Estimates, from a fitted model

# ML-estimated band gap energy [electron-volts]; ML-estimated shear modulus [GPa]
Ga4B2SeI2O17, 4.25, 25.8
Ba0.85Sr0.15Cu2SnS4, 2.03, 24.8
LiSbCd3Se6, 1.62, 15.5
Cr1.96Al0.04O3, 3.33, 124
Sr2YGaTe5 [Cmc21], 1.18, 17.2
Rb3P3C2F14, 7.48, 5.4
SnTe0.06P1.94S6, 2.18, 13.3
Zn0.58Cd2.42P2 [P42/nmc], 0.80, 26.4